These calculated values have been blurred a little, so none is exact.

For the Ca2SiO4(100)/RbTbSe2(10-11) heterointerface (remark: 4f levels left out), the conduction band offset (film relative to the substrate) at the approximate r2SCAN+rVV10 with HSE06 band edges level of theory is about 2.41 eV.
For the rhombohedral InSe(0001)/rhombohedral LaAlO3(0001) heterointerface, approximate r2SCAN+rVV10 with HSE06 band edges gives the conduction band offset (film relative to the substrate) as about -3.0 eV.
Turning to the AlPO4(10-10)/cubic HfO2(110) heterointerface, the approximate r2SCAN+rVV10 with HSE06 band edges conduction band offset (film relative to the substrate) amounts to about 0.17 eV.
For the AgCd2GaS4(010)/AgAuF4(112) heterointerface, the conduction band offset (film relative to the substrate) at the approximate r2SCAN+rVV10 with HSE06 band edges level of theory is 0.90 eV.
In approximate r2SCAN+rVV10 with HSE06 band edges, the conduction band offset (film relative to the substrate) associated with F-43m BeTe(110) on P21/c La2Si2O7(011) is about -2.21 eV.
Going by approximate r2SCAN+rVV10 with HSE06 band edges, the conduction band offset (film relative to the substrate) for the GaP(110)/InAs(110) heterointerface should be about 1.8 eV.
The conduction band offset (film relative to the substrate) obtained with approximate r2SCAN+rVV10 with HSE06 band edges for Cmcm CaPtO3(010) on P4mm BaTiO3(210) is about 1.14 eV.
Approximate r2SCAN+rVV10 with HSE06 band edges conduction band offset (film relative to the substrate) for the Ba3W2O9(11-23)/PrAlO3(11-20) heterointerface (remark: 4f levels left out): -1.58 eV.
In the approximate r2SCAN+rVV10 with HSE06 band edges description of C2/c SrGeO3(10-1) on R-3m YOF(0001), the conduction band offset (film relative to the substrate) is about -1.84 eV.
According to approximate r2SCAN+rVV10 with HSE06 band edges, the conduction band offset (film relative to the substrate) for the trigonal Si3N4(10-10)/ScAuSn(110) heterointerface equals 3.2 eV.
For the MgF2(101)/rhombohedral InSe(0001) heterointerface, we find the approximate r2SCAN+rVV10 with HSE06 band edges conduction band offset (film relative to the substrate) to be 4.11 eV.
Turning to the GeS(100)/Bi2O3(010) heterointerface, the approximate r2SCAN+rVV10 with HSE06 band edges conduction band offset (film relative to the substrate) amounts to about 1.08 eV.
The conduction band offset (film relative to the substrate) for the NaO(0001)/InGaN2(100) [wurtzite (11-20)] heterointerface, according to approximate r2SCAN+rVV10 with HSE06 band edges, is about 1.19 eV.
Approximate r2SCAN+rVV10 with HSE06 band edges conduction band offset (film relative to the substrate) for R-3m AgInO2(01-12) on P42/mnm TiO2(100): -0.52 eV.
